Ge2 Ni9 Si1 (102) surface [P4/mmm]; ML-r2SCAN; work function Φ 4.74 eV
Ag2GeF6 [P-3m1], (0001) surface, from the bulk band edges; ML-HSE06; ionization potential (IP) 8.39 eV